A fitted model's guesses for materials that may not exist (not simulated directly):

ML-r2SCAN+rVV10 run on Nb(110)/ZnAl2O4(001) (spinel type) (remark: this method failed a lab check) finished: wetting angle θ = 116 degrees
ML-r2SCAN+rVV10 run on Re(0001) on B2O3(01−11) (trigonal boria structure) (remark: this method failed a lab check) finished: wetting angle θ = 144 degrees